Crystal & Symmetry & Functional & Workfunction [eV] \\
\hline
triclinic Mg₅CBi₂ (011) & P1, triclinic & ML-r²SCAN+rVV10 & 3.79 \\